Machine-learning estimates, not calculations

estimated DFT-HSE06 gives a pair made of a Li interstitial and a Ga vacancy in GaN (remark: shallow levels aren't counted) a transition level ε(0/−) measured from the VBM of 1.05 eV. ML-DFT-HSE06 gives a pair made of a C vacancy and an In substitutional on C in 4H-SiC an E$_{b}$ (positive means attraction) for Fermi level at the conduction band minimum of 1.56 eV. ML-predicted DFT-HSE06 gives a pair made of an O vacancy and a Mo substitutional on Hf in m-HfO$_{2}$ (remark: shallow levels aren't counted) a transition level ε(2+/+) measured from the VBM of 3.34 eV. ML-DFT-HSE06 gives a pair made of a Mg substitutional on Al and an I substitutional on O in sapphire (Al$_{2}$O$_{3}$) an E$_{b}$ (positive means attraction) for ($\mathrm{I_{O}}$-$\mathrm{Mg_{Al}}$)′′ formed from $\mathrm{I_{O}}$′ + $\mathrm{Mg_{Al}}$′ of 0.01 eV. ML-predicted DFT-HSE06 gives Cd on Zr's site next to Sb on Hf's site in HfZrO4 (Pc) (an ordered alloy) (remark: shallow levels aren't counted) a transition level ε(0/−) measured from the VBM of 1.01 eV. ML-estimated DFT-HSE06 gives Sb on Al's site next to Y on Al's site in wurtzite AlN (P63mc) (remark: shallow levels aren't counted) a transition level ε(−/2−) measured from the VBM of 5.29 eV. ML-predicted DFT-HSE06 predicts that P on O's site next to a vacancy of Ga in beta-Ga2O3 (C2/m) has an E$_{b}$ (positive means attraction) for ($\mathrm{P_{O}}$-$\mathrm{V_{Ga}}$)′′ formed from $\mathrm{P_{O}}^{•}$ + $\mathrm{V_{Ga}}$′′′ of 2.27 eV. surrogate DFT-HSE06 gives a pair made of a Hf substitutional on Si and an Al substitutional on Si in Si$_{2}$N$_{2}$O (Cmc2$_{1}$) an E$_{b}$ (positive means attraction) for ($\mathrm{Al_{Si}}$-$\mathrm{Hf_{Si}}$)$^{•}$ formed from $\mathrm{Al_{Si}}^{•}$ + $\mathrm{Hf_{Si}}^{×}$ of 0.29 eV.